Machine-learning estimates, not calculations

HfO2 (space group Pca21), Lu migration by the interstitial mechanism, polar orthorhombic, charge +3 by ML-r²SCAN => migration barrier 2.47 eV
anatase TiO2 (space group I41/amd), I on O's site next to a vacancy of O by ML-HSE => complex binding energy (> 0 is attractive) for Fermi level at the host's own trapped hole's level -0.32 eV
zinc monoselenide (space group F-43m), vacancy-assisted diffusion of substitutional P on Se sites, zinc-blende, singly positive by estimated r²SCAN => migration barrier 1.73 eV
corundum (aluminum(III) oxide), complex formed by substitutional Sn on the Al site and substitutional Zr on the Al site by estimated HSE => complex binding energy (> 0 is attractive) for (Sn_{Al}–Zr_{Al})^- formed from Sn_{Al}^- + Zr_{Al}^0 1.14 eV
zircon-type hafnium(IV) silicate, complex formed by substitutional Be on the Si site and substitutional S on the O site by surrogate HSE (remark: shallow levels aren't counted) => transition level (0/2−) below Ec 4.17 eV
calcium difluoride (space group Fm-3m), migration of the Bi interstitial, fluorite-type, singly negative by surrogate HSE => migration barrier 0.88 eV
diamond-cubic Ge (space group Fd-3m), Sn on Ge's site next to interstitial Ni by surrogate HSE => complex binding energy (> 0 is attractive) for (Sn_{Ge}–Ni_{i})^0 formed from Sn_{Ge}^0 + Ni_{i}^0 -0.03 eV
c-boron nitride, complex formed by substitutional C on the N site and substitutional P on the N site by estimated HSE (remark: shallow levels aren't counted) => acceptor level (0/−) above Ev 1.63 eV
indium gallium zinc oxide (space group P2/m), complex formed by substitutional Al on the Ga site and substitutional Na on the In site, chemically ordered alloy by ML-estimated HSE => complex binding energy (> 0 is attractive) for EF = Ev + Eg/2 0.01 eV
C-type yttrium sesquioxide, complex formed by substitutional C on the O site and substitutional Sc on the Y site by ML-estimated HSE => complex binding energy (> 0 is attractive) for EF = Ev + Eg/2 0.92 eV
bixbyite diindium trioxide (space group Ia-3), complex formed by substitutional Ca on the In site and substitutional Zn on the In site by ML-estimated HSE (remark: shallow levels aren't counted) => donor level (+/0) above Ev 0.61 eV
alpha-quartz silicon(IV) oxide, complex formed by substitutional Sc on the Si site and interstitial Cu by surrogate HSE => complex binding energy (> 0 is attractive) for (Sc_{Si}–Cu_{i})^0 formed from Sc_{Si}^- + Cu_{i}^+ 1.56 eV
zirconium(IV) silicate (space group I4_1/amd), complex formed by substitutional Ga on the O site and interstitial H by ML-estimated HSE (remark: shallow levels aren't counted) => transition level (4+/2+) above Ev 2.2 eV
yttrium aluminium garnet (space group Ia-3d), migration of the Ru interstitial, garnet, singly positive by ML-HSE => migration barrier 1.06 eV
2H-WSe2 (space group P63/mmc), Be on W's site next to Ti on W's site by ML-estimated HSE (remark: shallow levels aren't counted) => acceptor level (0/−) above Ev 0.09 eV
red copper oxide (space group Pn-3m), migration of the Re interstitial, cuprite, net charge 0 by estimated r²SCAN => migration barrier 0.96 eV
elemental silicon-I, complex formed by a substitutional Se impurity and interstitial Co by surrogate HSE (remark: shallow levels aren't counted) => double donor level (2+/+) above Ev 0.12 eV
lithium metatantalate (space group R3c), vacancy-assisted diffusion of substitutional S on O sites, rhombohedral, doubly positive by ML-predicted HSE => migration barrier 2.01 eV
monoclinic ZrO2 (space group P21/c), Cd on Zr's site next to In on Zr's site by estimated HSE (remark: shallow levels aren't counted) => acceptor level (0/−) above Ev 0.87 eV
wurtzite zinc monoxide, complex formed by substitutional Hf on the Zn site and interstitial vanadium by ML-HSE => complex binding energy (> 0 is attractive) for (Hf_{Zn}–vanadium_{i})^2+ formed from Hf_{Zn}^2+ + vanadium_{i}^+ + e⁻ -0.57 eV
wurtzite AlN (space group P63mc), Li on Al's site next to a vacancy of Al by surrogate HSE => complex binding energy (> 0 is attractive) for neutral defects 1.26 eV
carborundum (space group F-43m), migration of the vanadium interstitial, 3C, doubly positive by ML-r²SCAN => migration barrier 2.77 eV
wurtzite GaN (space group P63mc), Mo on Ga's site next to interstitial Be by surrogate HSE => complex binding energy (> 0 is attractive) for (Mo_{Ga}–Be_{i})^5+ formed from Mo_{Ga}^3+ + Be_{i}^2+ -2.41 eV
cubic boron monoarsenide, complex formed by substitutional Mn on the B site and substitutional W on the B site by surrogate HSE (remark: shallow levels aren't counted) => triple donor level (3+/2+) above Ev 0.22 eV